Estimates for ideal, clean interfaces

## CuZn(110) on Mo-ended MoB2(0001) (rhombohedral MoB2 structure)
estimated r2SCAN+rVV10 results
remark: this method has passed no lab check, and failed one on pairs that react
work of separation: 3.91 J/m2

## Ti3AlN (110)/AgAlO2 (10-10) interface
estimated r2SCAN+rVV10 results
remark: this method failed a lab check: work of separation
work of separation: 3.39 J/m2